This document contains no calculations or measurements, only machine-learned estimates of what each named method would give. Some random noise has been added.

With ML-predicted hybrid DFT (HSE06), the Eb for neutral pair from neutral constituents (positive means attraction) for F on As's site next to interstitial Pd in zinc-blende GaAs (F-43m) is 1.91 eV.
In the case of the F_i defect at the Si(111) face beneath a layer of YGe (remark: an idealized interface), the dopant segregation energy (best interface site relative to the semiconductor interior, negative if the interface is preferred) from ML-predicted DFT (r2SCAN) is -1.93 eV.
Going by ML-predicted DFT (r2SCAN), the relaxed adhesion energy (work per area to split the interface, minimized over which surface keeps the impurity) for the Ga(010)/Sr-terminated SrVO3(001) (cubic perovskite type) boundary decorated with nitrogen impurities at 1.2e15 cm⁻² (remark: not checked against measurements) should be 0.2 J/m².
The entry for the Au(001)/ReB2(10-10) (rhenium diboride type) interface with 3.1e14 atoms/cm² of sulfur (remark: not checked against measurements) records the ML-predicted DFT (r2SCAN) relaxed separation energy per unit area as 1.36 J/m².
With exchange and correlation described by ML-predicted hybrid DFT (HSE06), the pair dissociation energy (energy needed to split the neutral pair into isolated neutral defects) for an added zinc atom on top of the layer paired with a single vanadium atom replacing Mo at nearest-neighbour distance in MoSe2 monolayer is 1.93 eV.
The ML-predicted DFT (r2SCAN) result for the interface segregation energy (referenced to the dopant inside the semiconductor, negative if the best interface site attracts it) of boron on the Ge sublattice located at the Ge(110)/V3Ge boundary (remark: an idealized interface) is -0.71 eV.
Based on ML-predicted hybrid DFT (HSE06), the binding energy of the complex (neutral defects, > 0 is attractive) for As on S's site next to As on Zn's site in zinc-blende ZnS (F-43m) is estimated at 3.80 eV.
